Machine-learning estimates, not calculations

At the ML-r²SCAN+rVV10 level, t-ZrO2(100) with a cubic LaRu2(100) overlayer (remark: this method failed a lab check: work of separation) shows a W_sep of 2.08 J m⁻².
At the ML-r²SCAN+rVV10 level, P63/mmc Re(0001) on P63mc ZnS(0001)B (remark: this method failed a lab check: work of separation) shows a W_sep of 2.47 J m⁻².
According to ML-r²SCAN+rVV10, α-Ti3AlC2(0001) with a cubic HfB12(111) overlayer has a W_sep of 8.19 J m⁻².
At the ML-r²SCAN+rVV10 level, P63/mmc Sr(10-11) on R-3m RbHoSe2(10-11) (remark: this method failed a lab check: work of separation) shows a W_sep of 0.9 J m⁻².
At the ML-r²SCAN+rVV10 level, orthorhombic MgB4(001) with a hexagonal La(0001) overlayer (remark: this method failed a lab check: work of separation) shows a W_sep of 2.78 J m⁻².
At the ML-r²SCAN+rVV10 level, half-Heusler YPtSb(110) with a cubic TiIr3(100) overlayer (remark: this method failed a lab check: work of separation) shows a W_sep of 3.42 J m⁻².
At the ML-r²SCAN+rVV10 level, trigonal Si3N4(10-10) with an orthorhombic P(010) overlayer shows a W_sep of 0.85 J m⁻².
At the ML-r²SCAN+rVV10 level, monoclinic ZnV2O6(10-1) with an orthorhombic TiGe2(001) overlayer (remark: this method failed a lab check: work of separation) shows a W_sep of 1.48 J m⁻².
According to ML-r²SCAN+rVV10, monoclinic MoO2(10-1) with a tetragonal Mn2Au(001) overlayer has a W_sep of 2.38 J m⁻².
At the ML-r²SCAN+rVV10 level, InSe(0001) [P63/mmc] with a cubic TaIr3(111) overlayer (remark: this method failed a lab check: work of separation) shows a W_sep of 1.04 J m⁻².
According to ML-r²SCAN+rVV10, orthorhombic YGe3(021) with a tetragonal MnPd(110) overlayer has a W_sep of 2.61 J m⁻².
According to ML-r²SCAN+rVV10, hexagonal Li3P(0001) with a cubic CdF2(111) overlayer has a W_sep of 0.82 J m⁻².
At the ML-r²SCAN+rVV10 level, trigonal ThCu2P2(10-11) with a hexagonal Ru(0001) overlayer (remark: this method failed a lab check: work of separation) shows a W_sep of 2.87 J m⁻².
According to ML-r²SCAN+rVV10, cubic KBr(100) with a rhombohedral Ni3C(10-14) overlayer (remark: this method failed a lab check: work of separation) has a W_sep of 0.76 J m⁻².
According to ML-r²SCAN+rVV10, pyrite-type PdSb2(111) with a hexagonal close-packed Os(0001) overlayer has a W_sep of 2.96 J m⁻².
At the ML-r²SCAN+rVV10 level, monoclinic HgCdO2(010) with a rhombohedral Sb(0001) overlayer (remark: this method failed a lab check: work of separation) shows a W_sep of 0.56 J m⁻².
At the ML-r²SCAN+rVV10 level, orthorhombic CaTiO3(010) with a NaCl-type LuN(100) overlayer shows a W_sep of 1.46 J m⁻².
At the ML-r²SCAN+rVV10 level, rhombohedral LiNbO3(11-20) with a β-Co(111) overlayer (remark: this method failed a lab check: work of separation) shows a W_sep of 1.61 J m⁻².
At the ML-r²SCAN+rVV10 level, tetragonal MnF2(100) with a TiO2(100) [P42/mnm] overlayer shows a W_sep of 0.87 J m⁻².
According to ML-r²SCAN+rVV10, F-43m SiC(110) on P-43m Cu3TaTe4(110) has a W_sep of 1.02 J m⁻².
According to ML-r²SCAN+rVV10, Pnma Nb2C(100) on I41/amd GdVO4(100) (remark: this method failed a lab check: work of separation) has a W_sep of 1.96 J m⁻².
According to ML-r²SCAN+rVV10, tetragonal Sn(110) with a pyrite-type PdAs2(110) overlayer has a W_sep of 1.46 J m⁻².
According to ML-r²SCAN+rVV10, Fd-3m ZrMo2(110) on Fd-3m YRh2(110) has a W_sep of 5.42 J m⁻².
At the ML-r²SCAN+rVV10 level, cubic Ca3SnO(110) with a tetragonal HgCdTe2(001) [zincblende (100)] overlayer shows a W_sep of 1.19 J m⁻².